Every entry in this file is a machine-learned estimate of what the listed functional would return, not a calculated or measured result. Some random noise has been added.

Surrogate HSE06 puts the binding energy (separated minus paired, all defects neutral) for Si containing substitutional Mn on the Si site and the vanadium interstitial as nearest neighbours at 2.7 eV.
The surrogate HSE06 result for the binding energy (separated minus paired, all defects neutral) of one Zr atom in place of a host Ge atom directly beside As occupying one Si site in SiGe is 1.2 eV.
Surrogate HSE06 neutral-pair binding energy (positive when the pair is more stable than its separate neutral parts) for one Ti atom in place of a host Be atom and the Se_O substitutional defect in adjacent positions in the wurtzite BeO lattice: 0.0 eV.
Note on an interface holding P at 0.45 monolayer coverage between Pd(111) and polar orthorhombic hafnia-type HfO2(110) (remark: this method failed a lab check: a work of adhesion's change between two substrates): work of adhesion (energy per area to part the interface into relaxed surfaces, leaving the impurity where the energy is lower) with surrogate r2SCAN+rVV10 is 1.08 J/m².
Note that the surrogate r2SCAN interface segregation energy (referenced to the dopant inside the semiconductor, negative if the best interface site attracts it) for the P_Si substitutional defect where Ir (fcc) meets Si(110) (remark: an idealized interface) is -1.07 eV.
The surrogate r2SCAN result for the solute segregation energy (energy with the dopant at its preferred interface site less that with it in the semiconductor) of the Pd_i defect where PtSn2 (relaxed from COD 1539835) meets Si(001) (remark: an idealized interface) is -1.6 eV.
Question: For the Mo(110)/CrB-type VB(101) interface after the addition of S at 0.55 monolayer coverage (remark: this method has passed no lab check, and failed one on pairs that react), what is the relaxed separation work (lower of the values for leaving the impurity on the film or on the substrate) in surrogate r2SCAN+rVV10? Answer: about 1.6 J/m2.
Note that the surrogate HSE06 incremental interstitial binding energy for germanium containing one Hf atom in an interstitial position attached to the Zn3V complex (remark: all defects neutral) is 2.27 eV.
Q: What is the surrogate r2SCAN relaxed work of separation (impurity left on the energetically preferred surface) for fluorite-type CoSi2(111) covered first with 9.2 atoms/nm² of S and then with NiAl(110) (remark: not checked against measurements)? A: 0.62 J/m2.
Going by surrogate r2SCAN+rVV10, the relaxed work of separation (cost per unit area of detaching the film, with the impurity on the more favourable face) for RuAl(110) on Re-ended ReB2(0001) (rhenium diboride structure) with C at 11.8 atoms per nm² where the two meet (remark: this method has passed no lab check, and failed one on pairs that react) should be 4.2 J/m2.
The interfacial segregation energy (energy at the preferred interface site, taking the semiconductor interior as zero) obtained with surrogate r2SCAN for a single Co interstitial where Os meets Ge(111) (remark: an idealized interface) is -1.6 eV.
Surrogate r2SCAN+rVV10 puts the film-substrate work of separation (including relaxation, with the impurity remaining on the surface where it is more stable) for the TiN(001)/N-ended tungsten carbide-type TaN(10-12) stack with a sheet density of 8.2e14 B atoms per cm² between the layers (remark: this method has passed no lab check, and failed one on pairs that react) at 1.61 J/m2.
For reference, the surrogate HSE06 binding energy (drop in energy from two distant neutral defects to one neutral pair) for interstitial Mn immediately neighbouring a single Ag interstitial in Si (Fd-3m) is 0.6 eV.
For the Ge-on-Al substitution and one Bi atom in place of a host O atom side by side in θ-Al2O3 (remark: all defects neutral), the pair binding energy at the surrogate HSE06 level of theory is 3.2 eV.
Next is litharge-type SnO with Sr on the Sn sublattice sitting right next to the Pt interstitial, where surrogate HSE06 puts the binding energy (separated minus paired, all defects neutral) at about 0.2 eV.
For the relaxed film-substrate work of separation of a film of Tl(0001) on C40-type TaSi2(10-11) with Zr at 4.1 atoms per nm² at the interface (remark: not checked against measurements), surrogate r2SCAN yields 1.00 J/m2.
